Estimates for ideal, clean interfaces

| crystal | functional | remark | work of separation (WoS) [J/m²] |
|---|---|---|---|
| monoclinic copper germanium sulfide (010)/orthorhombic LaOS (111) | ML-estimated r2SCAN+rVV10 | - | 0.58 |
| orthorhombic barium iodide (101)/cubic hafnium oxide (110) | ML-estimated r2SCAN+rVV10 | - | 0.71 |
| α-Ge3N4 (10-10)/tetragonal praseodymium oxyiodide (001) | ML-estimated r2SCAN+rVV10 | - | 0.34 |
| hexagonal LaZn5 (0001)/cubic PdCu3 (111) | ML-estimated r2SCAN+rVV10 | - | 3.33 |
| tetragonal calcium peroxide (001)/rhombohedral barium hexafluorogermanate (10-10) | ML-estimated r2SCAN+rVV10 | - | 0.36 |
| hexagonal niobium diselenide (0001)/hexagonal molybdenum phosphide (10-11) | ML-estimated r2SCAN+rVV10 | - | 1.72 |
| Pnma Nb2C(100) on Pnma CaH2(001) | ML-estimated r2SCAN+rVV10 | this method failed a lab check: work of separation | 1.8 |
| orthorhombic CaAg (010)/orthorhombic germanium selenide (100) | ML-estimated r2SCAN+rVV10 | this method failed a lab check: work of separation | 1.23 |
| P43212 Cu2S(102) on R-3m RbHoO2(10-14) | ML-estimated r2SCAN+rVV10 | - | 0.77 |
| body-centered cubic lithium (100)/full-Heusler Co2MnAl (111) | ML-estimated r2SCAN+rVV10 | - | 2.57 |
| Pnma IrGe(001) on I41/a BaWO4(112) | ML-estimated r2SCAN+rVV10 | this method failed a lab check: work of separation | 0.63 |
| face-centered cubic gold (111)/cubic silver hexafluoroantimonate (110) | ML-estimated r2SCAN+rVV10 | this method failed a lab check: work of separation | 0.41 |